Surrogate-model predictions

Ta3N5 (001)/RbErO2 (0001) interface by ML-r²SCAN+rVV10 → work of separation 0.47 J/m²
ZrSi (001)/CuAu3 (111) interface by ML-r²SCAN+rVV10 → work of separation 2.77 J/m²
Bi(0001) on TiSi2(001) (C49 structure) by ML-r²SCAN+rVV10 (remark: this method has passed no lab check, and failed one on pairs that react) → work of separation 0.76 J/m²
LaTe (100)/MgAg (110) interface by ML-r²SCAN+rVV10 → work of separation 0.96 J/m²
Ru (0001)/Rb2PtCl6 (111) interface by ML-r²SCAN+rVV10 (remark: this method failed a lab check: work of separation) → work of separation 0.87 J/m²
La(001) on BeAl2O4(101) (olivine structure) by ML-r²SCAN+rVV10 (remark: this method failed a lab check: a work of adhesion's change between two substrates) → work of separation 1.78 J/m²
LuN (100)/LaRhO3 (110) interface by ML-r²SCAN+rVV10 → work of separation 1.96 J/m²
interface between Mg (0001) and C49-type HfSi2 (101) by ML-r²SCAN+rVV10 (remark: this method has passed no lab check, and failed one on pairs that react) → work of separation 1.79 J/m²
I4/mmm Ca4P2O(001) on F-43m InAs(100) by ML-r²SCAN+rVV10 → work of separation 0.94 J/m²
NiAl (111)/Hf2S (10-10) interface by ML-r²SCAN+rVV10 → work of separation 3.1 J/m²
WN (10-12)/HfB2 (10-11) interface by ML-r²SCAN+rVV10 → work of separation 4.41 J/m²
Pnma P2O5(100) on P3221 CaIr2P2(10-10) by ML-r²SCAN+rVV10 → work of separation 0.62 J/m²
interface between Re (0001) and rutile-type RuO2 (110) by ML-r²SCAN+rVV10 (remark: this method has passed no lab check, and failed one on pairs that react) → work of separation 3.23 J/m²
W2B (001)/LaCuO3 (01-12) interface by ML-r²SCAN+rVV10 → work of separation 6.57 J/m²
Na (100)/KZnF3 (100) interface by ML-r²SCAN+rVV10 (remark: this method failed a lab check: work of separation) → work of separation 1.03 J/m²
Nb3Pt (110)/LaSb5O12 (10-14) interface by ML-r²SCAN+rVV10 (remark: this method failed a lab check: work of separation) → work of separation 4.31 J/m²